Machine-learning estimates:

[ML-r²SCAN+rVV10] C9H13N3OSeW [P21]: mean electron effective mass = 7 electron masses
[ML-r2SCAN meta-GGA] amorphous P78Ta22 oxide (remark: a learned potential made the glass): estimated gap with tail states = 3.6 eV
[ML-PBEsol + SOC] Sc5Bi4Te [I4/m]: resistivity at 300 K = 25 μΩ cm
[ML-DD-r²SCANH with spin-orbit coupling] BaCu2HgS4 [I-4]: estimated band gap = 0.7 eV